Machine-learning estimates, not calculations

[ML-estimated r2SCAN+rVV10] MgTiO3(0001) (R-3)/BaAl2O4(0001) (P6322) stack: work of separation (WoS) = 2.64 J m⁻²
[ML-estimated r2SCAN+rVV10] Ni(001) coating on Ru-terminated RuSi(111) (remark: this method has passed no lab check, and failed one on pairs that react): interfacial cleavage energy = 3.92 J m⁻²
[ML-estimated r2SCAN+rVV10] Re(0001) coating on ZnF2(110) (remark: this method failed a lab check: a work of adhesion's change between two substrates): interfacial cleavage energy = 0.84 J m⁻²
[ML-estimated r2SCAN+rVV10] Pm-3m LaPd3(110) on I-42d CuInTe2(110) (remark: this method failed a lab check: work of separation): work of separation (WoS) = 1.98 J m⁻²